A fitted model's guesses (not calculations)

According to ML-r²SCAN+rVV10, monoclinic Y₄Sb₂AsZn (#10) has an abs. cross section per particle volume (small sphere in water, 700–1350 nm) of 7.86 μm²/μm³.